These calculated values have been blurred a little, so none is exact.

For F on O's site next to N on O's site in cubic Sc2O3 (Ia-3), we find the approximate PBE0 (1−/0) level relative to the valence band maximum to be 5.6 eV.
Note on a crystalline Ta3Rh/a-ZrO2 gate stack, with 2 O/nm² at the interface (remark: a learned potential made the glass): work of separation with slabs frozen at the interface geometry with approximate DFT (r2SCAN) is about 3.76 J/m².
With approximate r2SCAN+rVV10, the work of separation per unit area for an orthorhombic Pb2OClF(010)/tetragonal InGaAs2(001) [zincblende (100)] junction is 0.03 J/m².
If you need the impurity segregation energy (interface minus bulk GaSb) for InAs on (001) GaSb with Be substitution for Ga at the interface (1.33×10¹⁴ per cm²), approximate hybrid DFT (HSE06) gives 0.0 eV.
According to approximate r2SCAN+rVV10 with HSE06 band edges, the VBO (As2Se3 relative to WSe2) for monoclinic As2Se3(010) deposited on hexagonal WSe2(0001) equals -0.5 eV.
Estimated maximum E_saddle among steps that move the dopant for V(Si)-mediated Sn(Si) diffusion in carborundum (F-43m, no. 216, 3C, q=-1, unpaired electrons: 1) (remark: The final single points moved r2SCAN's barrier by -0.13 eV, so it depends on the k-points, or on which electronic state a run finds; At the lowest form or the saddle a carrier is only weakly bound, and spreads over much of the supercell) (approximate hybrid DFT (HSE06)): 3.81 eV.
The approximate r2SCAN (VASP, unrelaxed, k points: 4) prediction for the n-SBH change of the Se-for-Si substitution at plane 2, site 1 (4-fold coordinated by Si) in a-Ti0.50Si0.50-on-Si contact sample 14 is -0.32 eV.
Method: approximate DFT (r2SCAN); property: energy at the As site in the seventh atomic layer of GaAs relative to the main interface site; structure: AlAs on (001) GaAs with Te substitution for As at the interface (1.56×10¹⁴ per cm²); value: 0.0 eV.
The approximate DFT (r2SCAN) number for the impurity segregation energy (interface minus bulk In0.5Ga0.5P) of In0.5Al0.5P on (001) In0.5Ga0.5P with S substitution for P at the interface (0.78×10¹⁴ per cm²) is -0.03 eV.
Approximate DFT (r2SCAN) | substitutional Sb neighboring substitutional Sb (Sb(Si)–Sb(Si)) in elemental silicon | (1+/2+) level relative to the valence band maximum | 0.4 eV
